Properties predicted by machine learning (not first-principles results):

crystal, functional, remark, predicted band gap E_g including band-tail states [eV]
a-Si0.82Ta0.13Al0.05O1.13N0.61, ML-HSE06, a learned potential made the glass, 3.46